Machine-learning estimates (not first-principles results):

Compound & Symmetry & Theory & Result \\
\hline
Hf2Ge & P-62m & ML-r2SCAN, quasi-harmonic to first order & r²SCAN orientation-averaged coefficient of linear thermal expansion at 300 K 7.6 10⁻⁶/K \\
Al3Si7C8N2 & P-4m2 & ML-r²SCAN & orientation-averaged linear expansion coefficient α(300 K) 2.9 10⁻⁶/K \\
PtIrP & P2_1/c & ML-r²SCAN & orientation-averaged linear expansion coefficient α(300 K) 6.7 10⁻⁶/K \\
Ta6Ca4O19 & Pnnm & ML-r2SCAN, quasi-harmonic to first order & r²SCAN orientation-averaged coefficient of linear thermal expansion at 300 K 6.2 10⁻⁶/K \\
Ti7WC8 & P3m1 & ML-r²SCAN & orientation-averaged linear expansion coefficient α(300 K) 5.9 10⁻⁶/K \\
In2MgSi2Se4O4 & I-4 & ML-r²SCAN & orientation-averaged linear expansion coefficient α(300 K) 6.9 10⁻⁶/K \\
ordered K0.25Na0.75C4 & Immm & ML-r2SCAN+rVV10, quasi-harmonic to first order & r²SCAN orientation-averaged coefficient of linear thermal expansion at 300 K 18.5 10⁻⁶/K \\
ordered GaSb0.5P0.5 & P-4m2 & ML-r²SCAN & orientation-averaged linear expansion coefficient α(300 K) 6.7 10⁻⁶/K \\